# Estimates from a network trained on simulations for real and hypothetical materials

When a sulfur antisite on the calcium site in ZnCa$_{4}$S$_{5}$ (space group I$\bar{4}$) is calculated with ML-hybrid DFT (HSE06) (remark: further charges may be stable), the (+/0) level relative to the valence band maximum is 1.0 eV.
We ran ML-DFT (r2SCAN) on the a-HfO$_{2}$–MoIr$_{3}$ interface (remark: a learned potential made the glass) and found that its unrelaxed W$_{ad}$ is 2.3 J/m².
We ran ML-DFT (r2SCAN) on a dilute V impurity in body-centered cubic Mo and found that its E$_{sol}$ relative to the pure solute element is -0.5 eV.
We ran ML-r2SCAN+rVV10 on ordered GeMo$_{0.5}$W$_{0.5}$O$_{4}$F$_{2}$ (space group P$\bar{3}$m1) and found that its estimated energy gap is 2.8 eV.
When SrMnF$_{4}$ (space group P4/mmm) is calculated with ML-r2SCAN+U, the hole effective mass m$_{h}$* is 11 m0.
When V on Y's site in YSi3N5 (space group P212121) is calculated with ML-r2SCAN with HSE06 band edges (remark: further charges may be stable), the (0/-) level relative to the valence band maximum is 2.6 eV.
When crystalline Pd on amorphous Al2O3 with 7 O/nm² between them is calculated with ML-DFT (r2SCAN) (remark: a learned potential made the glass), the unrelaxed W$_{ad}$ is 1.5 J/m².
When the (210) facet of Y$_{3}$Ir (space group Pm$\bar{3}$n) is calculated with ML-r2SCAN+rVV10, the work function Φ is 3.2 eV.
We ran ML-DD-RSH-CAM on a lithium antisite on the gallium site in orthorhombic LiGaS$_{2}$ (remark: further charges may be stable) and found that its (0/-) level relative to the valence band maximum is 1.7 eV.
We ran ML-DFT (r2SCAN) on BeTe(110) with a Mo$_{3}$Si overlayer and found that its energy per unit interface area is 1.8 J/m².
When the In$_{0.375}$Ga$_{0.625}$As$_{0.3125}$Sb$_{0.6875}$/In$_{0.1875}$Al$_{0.8125}$As$_{0.5625}$Sb$_{0.4375}$ heterojunction grown on InP(001) is calculated with ML-HSE06 + spin-orbit coupling (remark: this method failed a lab check), the valence-band offset (In$_{0.375}$Ga$_{0.625}$As$_{0.3125}$Sb$_{0.6875}$ minus In$_{0.1875}$Al$_{0.8125}$As$_{0.5625}$Sb$_{0.4375}$) is 0.7 eV.
When MgZr$_{3}$ZnCCl$_{12}$ (space group P2$_{1}$/c) is calculated with ML-r2SCAN and r2SCAN+rVV10, the total (electronic + ionic) dielectric constant is 7.
When the Al_Y–Y_Al double antisite in YAl$_{2}$ (space group P6/mmm) (charge: 0) is calculated with ML-DFT (r2SCAN), the defect formation energy E$_{form}$ of a closely spaced antisite pair is 3.9 eV.
When the (111) facet of Fe$_{3}$NiPt$_{12}$Au$_{2}$ (space group Cmmm) is calculated with ML-DFT (r2SCAN), the surface energy per unit area is 1.9 J/m².
We ran ML-r2SCAN+rVV10 on Y3I2S2 (space group C2/m) and found that its shear modulus is 24 GPa.
When monolayer WSSe (Se side down) on Al(110) is calculated with ML-r2SCAN+rVV10 with HSE06 band edges (remark: this method failed a lab check), the electron barrier height is 0.7 eV.
We ran ML-DFT (r2SCAN) on the a-ZrO$_{2}$–crystalline Al$_{3}$TaN$_{4}$ interface, with 2 O/nm² at the interface (remark: a learned potential made the glass; this method failed a lab check) and found that its WF_eff is 3.6 eV.
We ran ML-r2SCAN+rVV10 on the neutral selenium vacancy in AgInTeSe (space group I2$_{1}$2$_{1}$2$_{1}$) (Se-rich) and found that its E$_{f}$ is 2.2 eV.
When AlP(001) with a Ti$_{3}$Cu$_{4}$ overlayer is calculated with ML-r2SCAN with HSE06 band edges (remark: this method failed a lab check), the electron barrier height is 0.5 eV.
We ran ML-DFT (r2SCAN) on NaCuAg4P2S8 (space group P1) and found that its total (electronic + ionic) dielectric constant is 10.
We ran ML-DFT (r2SCAN) on Nb$_{2}$SnSb (space group P6$_{3}$/mmc) and found that its electron-phonon resistivity at 300 K is 41 uOhm cm.
We ran ML-r2SCAN+rVV10 with HSE06 band edges on a promethium atom occupying a mercury lattice site in HgCd$_{2}$SeS$_{2}$ (space group Cmc2$_{1}$) (at the chemical potential limit most favorable to the defect) (remark: further charges may be stable) and found that its defect formation energy E^f for a mid-gap Fermi level is 0.7 eV.
When GaAs(110) with a Hf$_{2}$Ga$_{3}$ overlayer is calculated with ML-r2SCAN with HSE06 band edges (remark: this method failed a lab check), the electron barrier height is 0.5 eV.
When the PbZrO3/La0.5Y0.5Ga0.5Sc0.5O3 heterojunction (substrate: BiAl0.25Sc0.75O3(001)) is calculated with an ML model of a dielectric-dependent hybrid + spin-orbit coupling (remark: this method failed a lab check), the conduction-band offset (La$_{0.5}$Y$_{0.5}$Ga$_{0.5}$Sc$_{0.5}$O$_{3}$ minus PbZrO$_{3}$) is 2.4 eV.
We ran ML-r2SCAN+rVV10 on Cs$_{2}$LaInPtSe$_{4}$S$_{2}$ (space group P4/nmm) and found that its CBM effective mass is 0.5 m0.
We ran an ML model of a learned potential on amorphous S55Al32Ti13 oxynitride with 14% N and found that its volumetric mass density is 3.0 g/cm3.
We ran ML-r2SCAN+rVV10 on In3AsSe3 (space group Cm) (at 300 K) and found that its isotope-pure lattice thermal conductivity (LTC) is 2.4 W/(m·K).
When the (110) facet of PrAuGa$_{3}$ (space group I4mm) is calculated with ML-r2SCAN+rVV10, the surface energy per unit area is 1.3 J/m².
We ran ML-DFT (r2SCAN) on the Bi_Mg–Mg_Bi double antisite in BiMg$_{2}$O$_{2}$(SbO$_{4}$) (space group Cmcm) (charge: 0) and found that its defect formation energy E$_{form}$ of a closely spaced antisite pair is 1.7 eV.
When amorphous P70W16Si14 oxide is calculated with ML-r2SCAN+rVV10 (remark: a learned potential made the glass), the volumetric mass density is 3.2 g/cm3.
When β-Ga$_{2}$O$_{3}$($\bar{2}$01) with an Y$_{2}$Au overlayer is calculated with ML-r2SCAN with HSE06 band edges (remark: this method failed a lab check), the electron barrier height is -0.2 eV.
When the Ge/Si$_{1-x}$Sn$_{x}$ (x = 0.03125) heterojunction grown on Si$_{0.75}$Ge$_{0.25}$(001) is calculated with ML-HSE06 + spin-orbit coupling (remark: this method failed a lab check), the valence-band offset (Ge minus Si$_{0.96875}$Sn$_{0.03125}$) is 0.9 eV.